Estimates, from a fitted model

# ML-estimated energy gap [electron volts]
Li0.9Rb0.1EuF3 is 3.64
Rb2Se2.95S0.05 is 1.48
KCl0.97Br0.03 [No. 225] is 8.22
As2In3NaP2Zn is 1.07
Sr3Sn2Sb12Se25 is 0.83
Eu3Tl2Sn2Se8 is 1.45
Ag2CdSe4Si is 2.01
Mn0.6Zn0.4I2 is 4.05
Bi1.98As0.02S3 is 1.28
In0.94Ga0.06N is 1.04
CuGa2O4 is 2.66
Li2Mn0.05Zn0.95GeSe4 is 2.08
Os0.43Ru0.57AsS is 1.15
CuI2 is 1.48
K2O10Pr2Ti3 is 3.35
Ag2O4Rb2Ti is 2.86
Br2CuF2Na2 is 2.45
Rb0.36Cs0.64SnI3 is 1.38
In0.9Ga0.1As is 0.48
CuHgPS3 is 2.06
In0.9Ga0.1P is 1.48
MnPb2Se4 is 0.50
C3F3K2O6Sn2 is 4.04
TlV2Ag0.97Li0.03O6 is 2.12
I3Mn4O12Rb [No. 58] is 3.18
HfSe5 is 0.71
Ba2O6TaTm is 4.47
Cs1.94Rb0.06TiAg2S4 is 2.44
GaO2Rb is 4.88
Ga2MgTe4 is 1.80
Ca2.4Sr0.6SiO [Pnma] is 0.93
In0.53Ga0.37Al0.1As0.8N0.2 is 0.75